Estimated by a model fitted to DFT

| formula | space group | system | method | remark | result |
|---|---|---|---|---|---|
| alpha-quartz SiO2 | - | Nb–F defect pair (Nb_{Si}–F_{i}) | ML-predicted hybrid DFT (HSE06) | shallow levels aren't counted | transition level ε(-1/0) measured from the VBM 5.81 eV |
| monoclinic Ga2O3 | - | In–Zn defect pair (InGa–ZnGa) | ML-predicted hybrid DFT (HSE06) | shallow levels aren't counted | transition level ε(0/+1) measured from the VBM 0.65 eV |
| rutile TiO2 | - | Mg–Sc defect pair (MgTi–ScTi) | ML-predicted hybrid DFT (HSE06) | shallow levels aren't counted | transition level ε(-3/-1) measured from the VBM 0.63 eV |
| HfO2 | Pca21 | Li–K defect pair (Li_{Hf}–K_{i}) | ML-predicted hybrid DFT (HSE06) | shallow levels aren't counted | transition level ε(-2/0) measured from the VBM 1.48 eV |